Estimated by a model fitted to DFT

Calculations on the ε-Ni₃N(101̄1)/hexagonal LiPd(0001) interface with ML-predicted r²SCAN+rVV10 yield a work of separation W_sep of 3.03 J m-2.
With ML-predicted r²SCAN+rVV10, we obtain for the C49 ZrSi₂(010)/tetragonal ZnSnP₂(100) interface (remark: this method failed a lab check: work of separation) a work of separation W_sep of 1.95 J m-2.
With ML-predicted r²SCAN+rVV10, we obtain for the trigonal CaMg₂Bi₂(0001)/tetragonal Rb₂HgO₂(101) interface a work of separation W_sep of 0.68 J m-2.
With ML-predicted r²SCAN+rVV10, we obtain for a TiAl(101) coating on GaPO₄(011̄2) (berlinite type) (remark: this method failed a lab check: a work of adhesion's change between two substrates) a work of separation W_sep of 1.95 J m-2.
With ML-predicted r²SCAN+rVV10, we obtain for the cubic LiCl(100)/tetragonal CuGaS₂(110) interface a work of separation W_sep of 0.35 J m-2.
Calculations on Pn-3m Cu2O(110) on P4/nmm PbClF(001) with ML-predicted r²SCAN+rVV10 yield a work of separation W_sep of 0.65 J m-2.
With ML-predicted r²SCAN+rVV10, we obtain for the cubic Fe(110)/cubic Laves phase ScNi₂(111) interface a work of separation W_sep of 4.31 J m-2.
Calculations on the WC-type ZrTe(101̄0)/scheelite-type SrZnF₄(101) interface with ML-predicted r²SCAN+rVV10 (remark: this method failed a lab check: work of separation) yield a work of separation W_sep of 0.33 J m-2.
With ML-predicted r²SCAN+rVV10, we obtain for the cubic CoGa(110)/face-centered cubic Au(100) interface a work of separation W_sep of 2.72 J m-2.
With ML-predicted r²SCAN+rVV10, we obtain for the fcc Cu(111)/cubic HfB₁₂(100) interface a work of separation W_sep of 3.32 J m-2.
With ML-predicted r²SCAN+rVV10, we obtain for a Pt(111) coating on Sr-terminated SrZrO₃(101) (orthorhombic perovskite type) (remark: this method failed a lab check: a work of adhesion's change between two substrates) a work of separation W_sep of 1.22 J m-2.
With ML-predicted r²SCAN+rVV10, we obtain for the CuAu-I-type MnPt(001)/oP₁₀-CrB₄(100) interface a work of separation W_sep of 5.65 J m-2.
With ML-predicted r²SCAN+rVV10, we obtain for the tetragonal Ba₂Nb₅O₉(001)/tetragonal TaAs(001) interface a work of separation W_sep of 2.46 J m-2.
Calculations on Fm-3m Au(100) on Cmcm CaAg(001) with ML-predicted r²SCAN+rVV10 yield a work of separation W_sep of 2.59 J m-2.
Calculations on P213 PdGa(100) on P21/m TiS3(10-1) with ML-predicted r²SCAN+rVV10 (remark: this method failed a lab check: work of separation) yield a work of separation W_sep of 0.85 J m-2.
Calculations on the cubic TaN(100)/β-Mn-type Mo₃Al₂C(100) interface with ML-predicted r²SCAN+rVV10 yield a work of separation W_sep of 3.97 J m-2.
Calculations on the vacancy-ordered double perovskite Cs₂ZrCl₆(111)/cubic HfO₂(111) interface with ML-predicted r²SCAN+rVV10 yield a work of separation W_sep of 0.37 J m-2.
With ML-predicted r²SCAN+rVV10, we obtain for the cubic Cu₃TaS₄(110)/wurtzite-derived Zn₂PN₃(100) interface a work of separation W_sep of 0.89 J m-2.
Calculations on the monoclinic CoGe(001)/tetragonal Mo₃B₂(100) interface with ML-predicted r²SCAN+rVV10 yield a work of separation W_sep of 4.71 J m-2.
With ML-predicted r²SCAN+rVV10, we obtain for the B2 NdCd(110)/α-W(111) interface a work of separation W_sep of 3.26 J m-2.
Calculations on Im-3m Li(110) on Pm-3m FeNi3(110) with ML-predicted r²SCAN+rVV10 yield a work of separation W_sep of 2.54 J m-2.
With ML-predicted r²SCAN+rVV10, we obtain for the tetragonal AgAlSe₂(101)/tetragonal CdGeAs₂(101) interface a work of separation W_sep of 0.76 J m-2.
Calculations on the body-centered cubic Ra(110)/tetragonal ZnCN₂(110) interface with ML-predicted r²SCAN+rVV10 (remark: this method failed a lab check: work of separation) yield a work of separation W_sep of 0.93 J m-2.
With ML-predicted r²SCAN+rVV10, we obtain for the cubic LaCd(110)/tetragonal PbClF(001) interface (remark: this method failed a lab check: work of separation) a work of separation W_sep of 1.06 J m-2.
With ML-predicted r²SCAN+rVV10, we obtain for the cubic GaAs(100)/orthorhombic AgCuS(010) interface a work of separation W_sep of 1.69 J m-2.
With ML-predicted r²SCAN+rVV10, we obtain for an Os(0001) coating on Mo₂B(101) (CuAl2 type) (remark: this method has passed no lab check, and failed one on pairs that react) a work of separation W_sep of 5.39 J m-2.
Calculations on P213 FeSi(100) on P42/mnm FeF2(001) with ML-predicted r²SCAN+rVV10 yield a work of separation W_sep of 1.83 J m-2.
With ML-predicted r²SCAN+rVV10, we obtain for the fcc Cu(100)/Co2Si-type Ni₂Ge(100) interface a work of separation W_sep of 2.84 J m-2.
Calculations on a CuZn(110) coating on Bi₂O₃(1̄01) (bismite type) with ML-predicted r²SCAN+rVV10 (remark: this method failed a lab check: a work of adhesion's change between two substrates) yield a work of separation W_sep of 0.82 J m-2.
Calculations on the hexagonal Be(101̄0)/CsCl-type TiTc(111) interface with ML-predicted r²SCAN+rVV10 yield a work of separation W_sep of 4.78 J m-2.
Calculations on Pa-3 MgTe2(100) on Cmmm CdUO4(010) with ML-predicted r²SCAN+rVV10 yield a work of separation W_sep of 0.52 J m-2.
Calculations on an Ir(001) coating on Si-terminated W₅Si₃(110) (W5Si3 type) with ML-predicted r²SCAN+rVV10 (remark: this method has passed no lab check, and failed one on pairs that react) yield a work of separation W_sep of 4.72 J m-2.